Estimates for ideal, clean interfaces

* Ce(001)/LiGaO2(100) (β-NaFeO2 type) interface: estimated r2SCAN+rVV10 (remark: this method failed a lab check: a work of adhesion's change between two substrates) work of separation 2.4 J/m²
* R32 Ni3S2(01-12) on Fm-3m ScSe(100): estimated r2SCAN+rVV10 work of separation 1.8 J/m²
* trigonal PtSe2(0001) on α-MoB(001): estimated r2SCAN+rVV10 work of separation 1.4 J/m²
* rhombohedral BaSnF6(11-20) on rhombohedral BaTiF6(11-20): estimated r2SCAN+rVV10 work of separation 0.7 J/m²
* cubic Xe(110) on cubic SnF3(110): estimated r2SCAN+rVV10 work of separation 0.2 J/m²
* cubic YZn(100) on cubic LaSn3(110): estimated r2SCAN+rVV10 work of separation 2.4 J/m²
* α-Pt2Si(100) on cubic ScSe(100): estimated r2SCAN+rVV10 work of separation 2.1 J/m²
* orthorhombic Pd3S(001) on hexagonal MoSe2(0001): estimated r2SCAN+rVV10 (remark: this method failed a lab check: work of separation) work of separation 1 J/m²
* loellingite FeAs2(010) on hexagonal GaN(11-20): estimated r2SCAN+rVV10 work of separation 1.3 J/m²
* tetragonal Ti2N(110) on cubic AcH2(111): estimated r2SCAN+rVV10 work of separation 1.9 J/m²
* Pm-3m YPt3(100) on Fm-3m Co2MnSi(111): estimated r2SCAN+rVV10 work of separation 4.3 J/m²
* hexagonal YB2(10-11) on L12 VIr3(110): estimated r2SCAN+rVV10 work of separation 4.2 J/m²
* L12 NbRh3(110) on rutile RuO2(100): estimated r2SCAN+rVV10 work of separation 3.5 J/m²
* cubic NiAl(110) on rock-salt KF(100): estimated r2SCAN+rVV10 (remark: this method failed a lab check: work of separation) work of separation 0.4 J/m²
* Cu(001) on Si3N4(10−10) (β-silicon nitride structure): estimated r2SCAN+rVV10 (remark: this method failed its lab check) work of separation 2 J/m²
* P63/mmc Ti(0001) on P4/mmm FePt(001): estimated r2SCAN+rVV10 work of separation 6.2 J/m²
* cementite-type Cr3C(001) on orthorhombic CrB(111): estimated r2SCAN+rVV10 work of separation 6.2 J/m²
* L10 MnPt(110) on orthorhombic AgCu2PS4(010): estimated r2SCAN+rVV10 (remark: this method failed a lab check: work of separation) work of separation 1.6 J/m²
* Pmc21 ScAlN2(010) [wurtzite (10-10)] on P63/mmc BaAgSb(0001): estimated r2SCAN+rVV10 work of separation 0.8 J/m²
* cubic MgPd(110) on cubic Si(110): estimated r2SCAN+rVV10 (remark: this method failed a lab check: work of separation) work of separation 2.6 J/m²
* C2/c Pd5B2(100) on Im-3m Nb(110): estimated r2SCAN+rVV10 work of separation 4 J/m²
* hcp Tl(0001) on rutile IrO2(110): estimated r2SCAN+rVV10 work of separation 1.8 J/m²
* orthorhombic Sr2SnS4(010) on cubic CdS(110): estimated r2SCAN+rVV10 work of separation 0.7 J/m²
* fcc Ag(111) on cubic YPo(100): estimated r2SCAN+rVV10 work of separation 1.2 J/m²